Machine-learning estimates, not calculations

compound; functional; remark; ideal work of separation (W_sep) [J m-2]
V(110) on top of Ba₂BiSbO₆(10-14); ML-r²SCAN+rVV10; this method failed a lab check: work of separation; 4.09
Hf₅Ge₃(10-10) on top of NaInS₂(10-14); ML-r²SCAN+rVV10; this method failed a lab check: work of separation; 2.15
I4/mmm Gd2BiO2(103) on P63/mmc Tc(10-10); ML-r²SCAN+rVV10; -; 2.54
V₅Si₃(100) on top of AuBr(001); ML-r²SCAN+rVV10; this method failed a lab check: work of separation; 1.99
SrTiO₃(100) on top of Bi₂SiO₅(100); ML-r²SCAN+rVV10; -; 1.9
AgCuS(001) on top of BiO₂(111); ML-r²SCAN+rVV10; -; 1.48
Nb₃Ge(100) on top of BaGeF₆(01-12); ML-r²SCAN+rVV10; this method failed a lab check: work of separation; 1.13
ZrTe(10-10) on top of PtSb(10-11); ML-r²SCAN+rVV10; -; 0.99
VP(10-10) on top of hexagonal CdS(11-20); ML-r²SCAN+rVV10; this method failed a lab check: work of separation; 0.63
TaNi₃(010) on top of Hf₅Ge₃(10-11); ML-r²SCAN+rVV10; -; 4.29
YB₁₂(110) on top of CaPtO₃(110); ML-r²SCAN+rVV10; this method failed a lab check: work of separation; 4.95
LaInO₃(001) on top of BeS(110); ML-r²SCAN+rVV10; -; 2.11
NiAs(10-10) on top of TaMoN(001); ML-r²SCAN+rVV10; -; 1.3
Ti₂AlC(0001) on top of Cu₂SnTe₃(101); ML-r²SCAN+rVV10; -; 2.9
Pm-3n Nb3Ge(111) on P-3m1 Ge2Sb2Te5(0001); ML-r²SCAN+rVV10; this method failed a lab check: work of separation; 2.47
Pa-3 PtAs2(100) on Fm-3m NaCl(100); ML-r²SCAN+rVV10; -; 0.22
Cmcm TaB(010) on I41/amd ZrSiO4(100); ML-r²SCAN+rVV10; this method failed a lab check: work of separation; 2.06
monoclinic MoO₂(10-1) on top of Na₃As(0001); ML-r²SCAN+rVV10; this method failed a lab check: work of separation; 0.83
TiB₂(10-12) on top of ThOS(001); ML-r²SCAN+rVV10; this method failed a lab check: work of separation; 1.65
Cmc21 MoP2(010) on P63/mmc Zn(0001); ML-r²SCAN+rVV10; -; 1.03
Cu₂SiS₃(010) on top of AlNbO₄(110); ML-r²SCAN+rVV10; -; 1.18
GeSe(001) on top of SnO(001); ML-r²SCAN+rVV10; -; 0.34
Pd₇Se₄(100) on top of K(100); ML-r²SCAN+rVV10; -; 1.5
P-3m1 Cs2PtC2(10-10) on Fd-3m Ge(110); ML-r²SCAN+rVV10; -; 0.44